amorphous Ta65Ge35 oxynitride with 22% N by ML-r²SCAN+rVV10 (remark: a learned potential made the glass) → formation energy per atom (E_form) -2.24 eV/atom
largely disordered Hf3La on amorphous Al2O3 with 7 O/nm² between them by ML-r2SCAN (remark: a learned potential made the glass; this method failed a lab check) → effective gate work function φm,eff 3.08 eV
Ba3Sr9B12P20 (Pnn2), (100) facet by ML-r2SCAN → ionization potential 3.97 eV
Pt(110)/1L-PdS2 junction by ML-r²SCAN+rVV10 → unrelaxed separation energy per unit area 1.81 J m-2
Hg0.3125Zn0.6875S0.625Se0.375/AlP0.125As0.875 heterostructure on a (001) GaAs substrate by ML-HSE06+SOC (remark: this method failed a lab check) → hole barrier from Hg0.3125Zn0.6875S0.625Se0.375 into AlAs0.875P0.125 -0.41 eV
Li2CuSiO4 (Pmn2_1) by an ML model of a calculation of effective masses (r²SCAN on HSE06's structure, without spin-orbit coupling) → avg. mh* 7.6 m_0
amorphous Zr61Mg39 by ML-r2SCAN (remark: a learned potential made the glass) → formation energy per atom (E_form) 0.12 eV/atom
Th2Te3F2 (R3m), (11-20) surface by ML-r²SCAN+rVV10 → surface energy 0.76 J m-2
CaNGa4 (Cmcm), (110) facet by ML-RPBE → ΔE_CO* (RPBE) -0.48 eV
In0.4375Ga0.5625As0.4375Sb0.5625/GaSb heterostructure on a (110) InAs substrate by ML-HSE06+SOC (remark: this method failed a lab check) → hole barrier from In0.4375Ga0.5625As0.4375Sb0.5625 into GaSb -0.22 eV
OsAsP (Pmn2_1) by ML-r2SCAN → ε_inf 17.2
V5Si3 on Ga2AsSb(001) by ML-r2SCAN → interfacial energy γ 1.45 J m-2